Machine-learning estimates, not calculations

At the ML-estimated r2SCAN+rVV10 level, cubic CsF (100) covered by rhombohedral KSmS2 (10-14) shows an ideal work of separation (W_sep) of 0.59 J/m^2.
According to ML-estimated r2SCAN+rVV10, rutile IrO2 (100) covered by cubic YSe (100) has an ideal work of separation (W_sep) of 3.42 J/m^2.
At the ML-estimated r2SCAN+rVV10 level, tetragonal ZrO2 (001) covered by tetragonal NdOBr (001) shows an ideal work of separation (W_sep) of 0.29 J/m^2.
According to ML-estimated r2SCAN+rVV10, tetragonal ZnSnP2 (110) covered by α-W (100) (remark: this method failed a lab check: work of separation) has an ideal work of separation (W_sep) of 3.45 J/m^2.
At the ML-estimated r2SCAN+rVV10 level, the B-terminated YB2 (0001)–Re (0001) interface (remark: this method has passed no lab check, and failed one on pairs that react) shows a separation work of 6.2 J/m^2.
At the ML-estimated r2SCAN+rVV10 level, hexagonal VP (10-10) covered by tetragonal ZrAl3 (001) shows an ideal work of separation (W_sep) of 2.59 J/m^2.
At the ML-estimated r2SCAN+rVV10 level, orthorhombic CoB (110) covered by tetragonal TiAl (001) shows an ideal work of separation (W_sep) of 5.73 J/m^2.
At the ML-estimated r2SCAN+rVV10 level, NiAs-type RhTe (10-11) covered by tetragonal CuAu (110) shows an ideal work of separation (W_sep) of 1.97 J/m^2.
At the ML-estimated r2SCAN+rVV10 level, orthorhombic BaI2 (100) covered by defect chalcopyrite ZnAl2Se4 (100) shows an ideal work of separation (W_sep) of 0.67 J/m^2.
According to ML-estimated r2SCAN+rVV10, rhombohedral Ba2NF (01-12) covered by tetragonal TiAlN2 (001) [rock salt (100)] (remark: this method failed a lab check: work of separation) has an ideal work of separation (W_sep) of 0.45 J/m^2.
According to ML-estimated r2SCAN+rVV10, P63/mmc Pt2Si3(10-10) on Pmn21 Cu2CdGeS4(010) (remark: this method failed a lab check: work of separation) has an ideal work of separation (W_sep) of 0.81 J/m^2.
At the ML-estimated r2SCAN+rVV10 level, P63mc CdS(10-10) on F-43m AlAs(111)A shows an ideal work of separation (W_sep) of 1.16 J/m^2.
At the ML-estimated r2SCAN+rVV10 level, I4/mmm TiAl3(001) on P213 PdGa(100) shows an ideal work of separation (W_sep) of 2.85 J/m^2.
According to ML-estimated r2SCAN+rVV10, cubic GaN (110) covered by tetragonal MoSi2 (110) (remark: this method failed a lab check: work of separation) has an ideal work of separation (W_sep) of 2.17 J/m^2.
At the ML-estimated r2SCAN+rVV10 level, the GaN (11−20)–Fe (110) interface (remark: this method failed its lab check) shows a separation work of 2.65 J/m^2.
At the ML-estimated r2SCAN+rVV10 level, hexagonal Sc2O2S (0001) covered by fcc Au (111) (remark: this method failed a lab check: work of separation) shows an ideal work of separation (W_sep) of 0.65 J/m^2.
According to ML-estimated r2SCAN+rVV10, TiO2 (100) [P4_2/mnm] covered by cubic TiC (100) (remark: this method failed a lab check: work of separation) has an ideal work of separation (W_sep) of 1.02 J/m^2.
According to ML-estimated r2SCAN+rVV10, Fm-3m LiF(100) on F-43m BeTe(100) has an ideal work of separation (W_sep) of 0.73 J/m^2.
According to ML-estimated r2SCAN+rVV10, P-3m1 Pd3P2S8(0001) on P-3m1 CaI2(0001) has an ideal work of separation (W_sep) of 0.11 J/m^2.
At the ML-estimated r2SCAN+rVV10 level, cubic InSb (110) covered by hexagonal Re (10-10) (remark: this method failed a lab check: work of separation) shows an ideal work of separation (W_sep) of 2.24 J/m^2.
According to ML-estimated r2SCAN+rVV10, fcc Rh (111) covered by α-Pt2Si (101) has an ideal work of separation (W_sep) of 3.44 J/m^2.
According to ML-estimated r2SCAN+rVV10, orthorhombic PtSi (100) covered by tetragonal TaMoN (001) has an ideal work of separation (W_sep) of 2.14 J/m^2.
At the ML-estimated r2SCAN+rVV10 level, cubic K2PdCl6 (111) covered by rhombohedral As (0001) (remark: this method failed a lab check: work of separation) shows an ideal work of separation (W_sep) of 0.35 J/m^2.
According to ML-estimated r2SCAN+rVV10, cubic RuAl (111) covered by NaTl-type LiGa (111) has an ideal work of separation (W_sep) of 3.75 J/m^2.
According to ML-estimated r2SCAN+rVV10, sulvanite-type Cu3VSe4 (100) covered by rock-salt KH (100) has an ideal work of separation (W_sep) of 0.87 J/m^2.
According to ML-estimated r2SCAN+rVV10, GaSe (0001) [P6_3/mmc] covered by orthorhombic NbB (010) (remark: this method failed a lab check: work of separation) has an ideal work of separation (W_sep) of 1.6 J/m^2.
At the ML-estimated r2SCAN+rVV10 level, Pbam Ru5Si3(010) on Pm-3m NdZn(100) shows an ideal work of separation (W_sep) of 3.72 J/m^2.
At the ML-estimated r2SCAN+rVV10 level, tetragonal Ta2Si (101) covered by cubic RuAl (100) shows an ideal work of separation (W_sep) of 6.2 J/m^2.
According to ML-estimated r2SCAN+rVV10, NaTl-type LiGa (110) covered by cubic ScS (100) has an ideal work of separation (W_sep) of 1 J/m^2.
At the ML-estimated r2SCAN+rVV10 level, cubic Rb2O (100) covered by cubic LaNi2 (100) (remark: this method failed a lab check: work of separation) shows an ideal work of separation (W_sep) of 1.14 J/m^2.
According to ML-estimated r2SCAN+rVV10, P-3m1 CaMg2Bi2(0001) on R-3c RhF3(01-12) has an ideal work of separation (W_sep) of 2.25 J/m^2.
At the ML-estimated r2SCAN+rVV10 level, monoclinic Ta2Te3 (20-1) covered by tetragonal MoSi2 (001) shows an ideal work of separation (W_sep) of 0.76 J/m^2.